| Compound | Method | Remark | Hole barrier from the first layer into the second [eV] |
|---|---|---|---|
| SrSn$_{0.75}$Ti$_{0.25}$O$_{3}$–PbZrO$_{3}$ heterointerface on K$_{0.5}$Na$_{0.5}$NbO$_{3}$(001) | an ML model of a dielectric-dependent hybrid with spin–orbit coupling | this method failed a lab check | -1.3 |
| BaSnO$_{3}$–Ba$_{0.5}$Ca$_{0.5}$Zr$_{0.25}$Hf$_{0.75}$O$_{3}$ heterointerface on Ba$_{0.5}$Sr$_{0.5}$TiO$_{3}$(001) | an ML model of a dielectric-dependent hybrid with spin–orbit coupling | this method failed a lab check | -0.2 |
| Ca0.5Pb0.5SnO3/CaZrO3 on BaTiO3(001) | an ML model of a dielectric-dependent hybrid with spin–orbit coupling | this method failed a lab check | 1.2 |
| BiSc0.5In0.5O3/Ba0.5Pb0.5Zr0.5Sn0.5O3 on KTaO3(001) | an ML model of a dielectric-dependent hybrid with spin–orbit coupling | this method failed a lab check | 0.5 |
| KTa0.75Nb0.25O3/CaSnO3 on PbSn0.75Ti0.25O3(001) | an ML model of a dielectric-dependent hybrid with spin–orbit coupling | this method failed a lab check | 0.7 |
| Ba0.5Pb0.5Hf0.25Ti0.75O3/K0.5Na0.5Ta0.25Nb0.75O3 on SrZr0.25Ti0.75O3(001) | an ML model of a dielectric-dependent hybrid with spin–orbit coupling | this method failed a lab check | 0.7 |
| BaSn$_{0.5}$Ge$_{0.5}$O$_{3}$–NaTaO$_{3}$ heterointerface on Ca$_{0.5}$Pb$_{0.5}$Zr$_{0.5}$Hf$_{0.5}$O$_{3}$(001) | an ML model of a dielectric-dependent hybrid with spin–orbit coupling | this method failed a lab check | 0.0 |
| Sr$_{0.5}$Pb$_{0.5}$SnO$_{3}$–KTaO$_{3}$ heterointerface on AgNbO$_{3}$(001) | an ML model of a dielectric-dependent hybrid with spin–orbit coupling | this method failed a lab check | 0.8 |
| KTaO$_{3}$–LaAl$_{0.75}$In$_{0.25}$O$_{3}$ heterointerface on SrTiO$_{3}$(001) | an ML model of a dielectric-dependent hybrid with spin–orbit coupling | this method failed a lab check | -0.1 |
| BiYO$_{3}$–SrSnO$_{3}$ heterointerface on Sr$_{0.5}$Pb$_{0.5}$SnO$_{3}$(001) | an ML model of a dielectric-dependent hybrid with spin–orbit coupling | this method failed a lab check | 1.6 |
| KTa$_{0.25}$Nb$_{0.75}$O$_{3}$–SrZr$_{0.75}$Hf$_{0.25}$O$_{3}$ heterointerface on KTaO$_{3}$(001) | an ML model of a dielectric-dependent hybrid with spin–orbit coupling | this method failed a lab check | 0.4 |
| LaIn$_{0.25}$Lu$_{0.75}$O$_{3}$–SrSn$_{0.25}$Ti$_{0.75}$O$_{3}$ heterointerface on YInO$_{3}$(001) | an ML model of a dielectric-dependent hybrid with spin–orbit coupling | this method failed a lab check | 0.3 |
| β-Al0.75In0.5Ga0.75O3/β-In0.5Ga1.5O3 on β-In0.25Ga1.75O3(010) | an ML model of a dielectric-dependent hybrid with spin–orbit coupling | this method failed a lab check | 0.0 |
| YScO$_{3}$–Ba$_{0.5}$Pb$_{0.5}$TiO$_{3}$ heterointerface on K$_{0.5}$Na$_{0.5}$NbO$_{3}$(001) | an ML model of a dielectric-dependent hybrid with spin–orbit coupling | this method failed a lab check | -0.9 |
| Sr$_{0.5}$Pb$_{0.5}$SnO$_{3}$–NaNbO$_{3}$ heterointerface on ScAlO$_{3}$(001) | an ML model of a dielectric-dependent hybrid with spin–orbit coupling | this method failed a lab check | 0.9 |
| La$_{0.5}$Bi$_{0.5}$InO$_{3}$–SrZrO$_{3}$ heterointerface on LaIn$_{0.5}$Lu$_{0.5}$O$_{3}$(001) | an ML model of a dielectric-dependent hybrid with spin–orbit coupling | this method failed a lab check | 1.0 |